# Surrogate-model predictions for known or invented materials (not calculations)

Formula  Symmetry  Case  Theory  Surface formation energy [J m⁻²]
chromium trioxide  No. 40  (100)-oriented surface  ML-r²SCAN+rVV10  0.18